Properties predicted by machine learning for possibly hypothetical materials

We ran ML-r²SCAN on Zn11SiGe7N18 [Pna21] (at 300 K) and found that its isotope-pure lattice thermal conductivity (LTC) is 47 W m-1 K-1.

We ran ML-HSE06 on Nb2Al4Si2PtW3 [P4/mbm] and found that its predicted band gap is 0.00 eV.

When Sr6LaCu6I15O36 [Pma2] is calculated with ML-HSE06, the predicted band gap is 2.14 eV.

We ran ML-HSE06 on EuIrAgH6 [F-43m] and found that its ε_∞ is 5.45.

We ran ML-r²SCAN on Hf3Pd4As4 [Immm] and found that its elastic shear modulus is 41.4 GPa.

We ran ML-DD-RSH-CAM on a v_O center in potassium orthonitrate [Pnma] (remark: further charges may be stable) and found that its (0/-) CTL above the VBM is 7.78 eV.

We ran ML-r²SCAN+rVV10 with HSE06 band edges on Pm-3m LaPd3(100) on Pnma InSbS3(001) (remark: this method failed a lab check) and found that its electron barrier height is 0.48 eV.

We ran ML-PBEsol on MnZn2Au [I4/mmm] and found that its bulk modulus B is 128 GPa.

We ran ML-r²SCAN on TaCr2Si6 [C222] and found that its plasma frequency is 1.67 eV.

When YZr2Al3Ir [I222] is calculated with ML-r²SCAN, the intraband plasma energy at the r2SCAN level is 2.49 eV.

When Ti6NbIn5 [C2/m] is calculated with ML-r²SCAN, the plasma frequency is 1.77 eV.

When the ordered Sb2Te0.5S2.5(100) surface [Pmn2_1] (from the bulk band edges) is calculated with ML-HSE06, the ionization potential is 5.55 eV.

When ordered Ba0.25Sr0.75La2As2 [Pm] is calculated with ML-r²SCAN+rVV10, the heat of formation is -1.43 eV per atom.

When an Y3Ge5 contact on O-terminated diamond (110) is calculated with ML-r²SCAN with HSE06 band edges (remark: this method failed a lab check), the electron barrier height is 3.45 eV.

When In2BaSe4 [Fd-3m] is calculated with ML-r²SCAN+rVV10, the heat of formation is -1.07 eV per atom.

We ran ML-PBEsol on Mn2CuAl3 [P4/mmm] and found that its bulk modulus B is 152 GPa.

When K0.5Na0.5TaO3/Ca0.5Pb0.5Hf0.5Ti0.5O3 on SrSnO3(001) is calculated with an ML model of a dielectric-dependent hybrid+SOC (remark: this method failed a lab check), the conduction band offset of Ca0.5Pb0.5Hf0.5Ti0.5O3 with respect to K0.5Na0.5TaO3 is 0.51 eV.

We ran ML-r²SCAN on Pd and Zn on each other's sites in Mn2Pd9Zn [P4/mmm] (charge: 0) and found that its energy required to interchange two atoms on nearby lattice sites is 0.09 eV.

When two-layer GeH is calculated with ML-r²SCAN+rVV10 (remark: this method failed a lab check), the work of separation is 0.219 J m⁻².

When the (11-2) surface of GdCuCa6Zn8Se8S8 [Cm] is calculated with ML-r²SCAN+rVV10, the surface formation energy is 0.65 J m⁻².

When monolayer ZrNCl on PdBi2 is calculated with ML-r²SCAN+rVV10, the work per unit area to rigidly separate the interface is 0.29 J m⁻².

When Na2YAcS4 [P2/m] is calculated with ML-r²SCAN+rVV10, the CBM effective mass is 0.62 m₀.

We ran ML-r²SCAN on a neutral v_Si center in SrRhSi3 [I4mm] (Si-rich chemical potentials) and found that its formation enthalpy is 1.39 eV.

When potassium monosilicide [P-43n] is calculated with ML-r²SCAN, the heat of formation is -0.11 eV per atom.

When Si0.09375Ge0.90625/Si on Ge(110) is calculated with ML-HSE06+SOC (remark: this method failed a lab check), the valence band offset of Si0.09375Ge0.90625 with respect to Si is 0.51 eV.

When K3CrO4F [P-43m] is calculated with ML-r²SCAN, the static dielectric constant κ is 5.92.

When Sr2Cu6In [P-3m1] is calculated with ML-r²SCAN, the predicted band gap is 0.00 eV.

We ran ML-r²SCAN on Zn4Ag4Pd3Au2 [R-3m] and found that its plasma frequency is 6.93 eV.

We ran ML-HSE06+SOC on the interface of Cd0.25Mg0.75S0.0625Se0.9375 with In0.1875Al0.1875Ga0.625As0.125Sb0.875, strained to InP (110) (remark: this method failed a lab check) and found that its conduction band offset of In0.1875Al0.1875Ga0.625As0.125Sb0.875 with respect to Cd0.25Mg0.75S0.0625Se0.9375 is 0.06 eV.

We ran ML-r²SCAN on Ca2GaON [P4/nmm] and found that its plasma frequency is 3.68 eV.

When glassy Ge19.7Zr9.1Zn4.6Bi1.8O64.9 is calculated with ML-r²SCAN (remark: a learned potential made the glass), the static k value is 12.0.

We ran ML-r²SCAN+rVV10 on ordered BiRhSe1.5S1.5 [Pna2_1] and found that its effective mass of a hole (m*_h) is 1.27 m₀.